Learned estimates of DFT results for possibly hypothetical materials (not calculations):

Formula & Theory & Remark & Result \\
\hline
β-AlIn$_{0.25}$Ga$_{0.75}$O$_3$/β-(In$_{0.125}$Ga$_{0.875}$)$_2$O$_3$ heterostructure on β-Al$_{0.75}$Ga$_{1.25}$O$_3$($\bar{2}$01) & an ML model of a dielectric-dependent hybrid with spin–orbit coupling & this method failed a lab check & CBM of β-In$_{0.25}$Ga$_{1.75}$O$_3$ relative to β-AlIn$_{0.25}$Ga$_{0.75}$O$_3$ -0.69 eV \\
β-(Al$_{0.25}$Ga$_{0.75}$)$_2$O$_3$/β-Al$_{0.5}$In$_{0.25}$Ga$_{1.25}$O$_3$ heterostructure on β-Al$_{0.25}$In$_{0.25}$Ga$_{1.5}$O$_3$($\bar{2}$01) & an ML model of a dielectric-dependent hybrid with spin–orbit coupling & this method failed a lab check & CBM of β-Al$_{0.5}$In$_{0.25}$Ga$_{1.25}$O$_3$ relative to β-Al$_{0.5}$Ga$_{1.5}$O$_3$ -0.02 eV \\
KTa$_{0.5}$Nb$_{0.5}$O$_3$/NaNbO$_3$ heterostructure on GdScO$_3$(001) & an ML model of a dielectric-dependent hybrid with spin–orbit coupling & this method failed a lab check & CBM of NaNbO$_3$ relative to KTa$_{0.5}$Nb$_{0.5}$O$_3$ -0.01 eV \\
CaSnO$_3$/La$_{0.5}$Y$_{0.5}$LuO$_3$ heterostructure on LaScO$_3$(001) & an ML model of a dielectric-dependent hybrid with spin–orbit coupling & this method failed a lab check & CBM of La$_{0.5}$Y$_{0.5}$LuO$_3$ relative to CaSnO$_3$ 3.18 eV \\
Sr0.5Pb0.5Sn0.5Ti0.5O3/Ba0.5Pb0.5TiO3 on BaTiO3(001) & an ML model of a dielectric-dependent hybrid with spin–orbit coupling & this method failed a lab check & CBM of Ba$_{0.5}$Pb$_{0.5}$TiO$_3$ relative to Sr$_{0.5}$Pb$_{0.5}$Sn$_{0.5}$Ti$_{0.5}$O$_3$ -1.12 eV \\
PbHfO$_3$/Sr$_{0.5}$Pb$_{0.5}$TiO$_3$ heterostructure on SrHfO$_3$(001) & an ML model of a dielectric-dependent hybrid with spin–orbit coupling & this method failed a lab check & CBM of Sr$_{0.5}$Pb$_{0.5}$TiO$_3$ relative to PbHfO$_3$ -0.80 eV \\
PbSnO$_3$/PbTiO$_3$ heterostructure on PbTiO$_3$(001) & an ML model of a dielectric-dependent hybrid with spin–orbit coupling & this method failed a lab check & CBM of PbTiO$_3$ relative to PbSnO$_3$ -0.20 eV \\
PbTiO$_3$/PbTi$_{0.25}$Ge$_{0.75}$O$_3$ heterostructure on NdGaO$_3$(001) & an ML model of a dielectric-dependent hybrid with spin–orbit coupling & this method failed a lab check & CBM of PbTi$_{0.25}$Ge$_{0.75}$O$_3$ relative to PbTiO$_3$ 0.13 eV \\
KTa0.5Sb0.5O3/NaSbO3 on KNb0.75Sb0.25O3(001) & an ML model of a dielectric-dependent hybrid with spin–orbit coupling & this method failed a lab check & CBM of NaSbO$_3$ relative to KTa$_{0.5}$Sb$_{0.5}$O$_3$ -2.27 eV \\
β-(In$_{0.125}$Ga$_{0.875}$)$_2$O$_3$/β-Al$_{1.25}$In$_{0.25}$Ga$_{0.5}$O$_3$ heterostructure on β-Al$_{0.75}$In$_{0.5}$Ga$_{0.75}$O$_3$(001) & an ML model of a dielectric-dependent hybrid with spin–orbit coupling & this method failed a lab check & CBM of β-Al$_{1.25}$In$_{0.25}$Ga$_{0.5}$O$_3$ relative to β-In$_{0.25}$Ga$_{1.75}$O$_3$ 0.75 eV \\
β-AlGaO$_3$/β-(Al$_{0.75}$In$_{0.25}$)$_2$O$_3$ heterostructure on β-Ga$_2$O$_3$($\bar{2}$01) & an ML model of a dielectric-dependent hybrid with spin–orbit coupling & this method failed a lab check & CBM of β-Al$_{1.5}$In$_{0.5}$O$_3$ relative to β-AlGaO$_3$ 0.17 eV \\
Ba0.5Pb0.5ZrO3/KTaO3 on LaGaO3(001) & an ML model of a dielectric-dependent hybrid with spin–orbit coupling & this method failed a lab check & CBM of KTaO$_3$ relative to Ba$_{0.5}$Pb$_{0.5}$ZrO$_3$ -1.11 eV \\
KNbO3/Ba0.5Ca0.5Sn0.75Ti0.25O3 heterojunction, strained to BiAl0.5Y0.5O3 (001) & an ML model of a dielectric-dependent hybrid with spin–orbit coupling & this method failed a lab check & CBM of Ba$_{0.5}$Ca$_{0.5}$Sn$_{0.75}$Ti$_{0.25}$O$_3$ relative to KNbO$_3$ 1.82 eV \\
PbHf0.75Sn0.25O3/La0.5Y0.5ScO3 on NdGaO3(001) & an ML model of a dielectric-dependent hybrid with spin–orbit coupling & this method failed a lab check & CBM of La$_{0.5}$Y$_{0.5}$ScO$_3$ relative to PbHf$_{0.75}$Sn$_{0.25}$O$_3$ 2.50 eV \\
PbHf$_{0.75}$Ti$_{0.25}$O$_3$/Ba$_{0.5}$Pb$_{0.5}$TiO$_3$ heterostructure on Ca$_{0.5}$Pb$_{0.5}$TiO$_3$(001) & an ML model of a dielectric-dependent hybrid with spin–orbit coupling & this method failed a lab check & CBM of Ba$_{0.5}$Pb$_{0.5}$TiO$_3$ relative to PbHf$_{0.75}$Ti$_{0.25}$O$_3$ -0.52 eV \\
SrZrO$_3$/BaZr$_{0.75}$Sn$_{0.25}$O$_3$ heterostructure on Ba$_{0.5}$Pb$_{0.5}$ZrO$_3$(001) & an ML model of a dielectric-dependent hybrid with spin–orbit coupling & this method failed a lab check & CBM of BaZr$_{0.75}$Sn$_{0.25}$O$_3$ relative to SrZrO$_3$ -0.19 eV \\